Estimated by a model fitted to DFT

Cmcm Hf3AlN(010) on Fm-3m Co2FeAl(110) by surrogate r²SCAN+rVV10 → W<sub>sep</sub> 4.2 J m-2
orthorhombic HfSi (001) on a tetragonal PbTiO<sub>3</sub> (100) substrate by surrogate r²SCAN+rVV10 (remark: this method failed a lab check: work of separation) → W<sub>sep</sub> 1.7 J m-2
tetragonal CoPt (100) on a half-Heusler YNiSb (110) substrate by surrogate r²SCAN+rVV10 (remark: this method failed a lab check: work of separation) → W<sub>sep</sub> 3.3 J m-2
tetragonal GeO<sub>2</sub> (110) on a tetragonal CdSnP<sub>2</sub> (100) substrate by surrogate r²SCAN+rVV10 → W<sub>sep</sub> 0.9 J m-2